ML-r²SCAN gives crystalline MoTaN2 on amorphous Al2O3 with 4.5 O/nm² between them (remark: a learned potential made the glass; this method failed a lab check) an EWF of 4.9 eV.

ML-r²SCAN gives the OsZr–a-SiO2 interface (remark: a learned potential made the glass; this method failed a lab check) an EWF of 3.6 eV.